Machine-learning estimates, not calculations

1. hexagonal Hf5Al3N(10-10)/cubic AlP(110) stack: estimated r²SCAN+rVV10 (remark: this method failed a lab check: work of separation) work of interfacial separation 2 J m⁻²
2. Ir(001)/Sn-ended Zr2SnC(0001) stack: estimated r²SCAN+rVV10 (remark: this method has passed no lab check, and failed one on pairs that react) work of separation (WoS) 4.3 J m⁻²
3. α-BiNbO4(010)/fluorite CaF2(110) stack: estimated r²SCAN+rVV10 work of interfacial separation 0.6 J m⁻²
4. monoclinic TaSb2(10-1)/cubic HfW2(111) stack: estimated r²SCAN+rVV10 work of interfacial separation 3 J m⁻²
5. β-ZrMo2O8(001)/cubic LaN(100) stack: estimated r²SCAN+rVV10 work of interfacial separation 1.1 J m⁻²
6. hexagonal Ti(0001)/body-centered tetragonal In(101) stack: estimated r²SCAN+rVV10 work of interfacial separation 2.7 J m⁻²
7. tetragonal InGaAs2(001) [zincblende (100)]/orthorhombic SrHfO3(010) stack: estimated r²SCAN+rVV10 work of interfacial separation 1.4 J m⁻²
8. tetragonal BaWO4(101)/tetragonal TlSe(100) stack: estimated r²SCAN+rVV10 work of interfacial separation 0.3 J m⁻²
9. rhombohedral Pt2Te3(0001)/cubic VN(100) stack: estimated r²SCAN+rVV10 work of interfacial separation 0.7 J m⁻²
10. body-centered tetragonal In(101)/cubic CuI(110) stack: estimated r²SCAN+rVV10 (remark: this method failed a lab check: work of separation) work of interfacial separation 0.5 J m⁻²
11. fcc Au(111)/orthorhombic Al4CO4(110) stack: estimated r²SCAN+rVV10 (remark: this method failed a lab check: work of separation) work of interfacial separation 0.8 J m⁻²
12. cubic SnTe(100)/tetragonal AgInSe2(101) stack: estimated r²SCAN+rVV10 work of interfacial separation 0.5 J m⁻²
13. tetragonal Ga2AsP(100) [zincblende (110)]/tetragonal NiF2(100) stack: estimated r²SCAN+rVV10 work of interfacial separation 0.4 J m⁻²
14. CsCl-type ThTe(100)/tetragonal FeGa3(001) stack: estimated r²SCAN+rVV10 (remark: this method failed a lab check: work of separation) work of interfacial separation 3.4 J m⁻²
15. antiperovskite Ti3InN(110)/cubic CsAu(110) stack: estimated r²SCAN+rVV10 (remark: this method failed a lab check: work of separation) work of interfacial separation 1.6 J m⁻²
16. hexagonal NiSb(10-11)/1T-PdTe2(0001) stack: estimated r²SCAN+rVV10 work of interfacial separation 1.5 J m⁻²
17. perovskite Ti3AlC(100)/C40 NbGe2(10-10) stack: estimated r²SCAN+rVV10 work of interfacial separation 3.1 J m⁻²
18. cubic LuMg(110)/orthorhombic BiTi8O7(010) stack: estimated r²SCAN+rVV10 work of interfacial separation 2.2 J m⁻²
19. hexagonal Pt2Ge(10-10)/rhombohedral LaCuO3(01-12) stack: estimated r²SCAN+rVV10 work of interfacial separation 2.5 J m⁻²
20. hexagonal ScB2(11-20)/α-Ga(111) stack: estimated r²SCAN+rVV10 work of interfacial separation 2.8 J m⁻²
21. rhombohedral La4Ti3O12(0001)/rhombohedral LaAlO3(0001) stack: estimated r²SCAN+rVV10 work of interfacial separation 1.7 J m⁻²
22. orthorhombic LaInO3(110)/orthorhombic MgGeN2(010) stack: estimated r²SCAN+rVV10 work of interfacial separation 2.1 J m⁻²
23. orthorhombic SrRuO3(010)/tetragonal SnO(001) stack: estimated r²SCAN+rVV10 (remark: this method failed a lab check: work of separation) work of interfacial separation 1.2 J m⁻²
24. rhombohedral PdCoO2(0001)/tetragonal Nb5Ge3(110) stack: estimated r²SCAN+rVV10 work of interfacial separation 5.5 J m⁻²
25. Fd-3m Ge(111) on Fm-3m HoN(100): estimated r²SCAN+rVV10 work of interfacial separation 1.3 J m⁻²
26. cubic MgAu(110)/hexagonal GaN(10-10) stack: estimated r²SCAN+rVV10 (remark: this method failed a lab check: work of separation) work of interfacial separation 1.5 J m⁻²
27. body-centered tetragonal In(101)/cubic BAs(111)B stack: estimated r²SCAN+rVV10 (remark: this method failed a lab check: work of separation) work of interfacial separation 1.5 J m⁻²
28. orthorhombic PtGe(001)/cubic LuS(100) stack: estimated r²SCAN+rVV10 work of interfacial separation 1.9 J m⁻²
29. AlB2-type ThNi2(10-11)/α-SnWO4(010) stack: estimated r²SCAN+rVV10 (remark: this method failed a lab check: work of separation) work of interfacial separation 2.1 J m⁻²
30. Sb(0001) on Ta2B(101) (CuAl2 structure): estimated r²SCAN+rVV10 (remark: this method has passed no lab check, and failed one on pairs that react) work of separation (WoS) 2.4 J m⁻²
31. P63/mmc Ta4AlC3(0001) on I41md TaAs(103): estimated r²SCAN+rVV10 work of interfacial separation 3.5 J m⁻²
32. P4/nmm TaMoN(001) on Fm-3m LiI(110): estimated r²SCAN+rVV10 (remark: this method failed a lab check: work of separation) work of interfacial separation 0.4 J m⁻²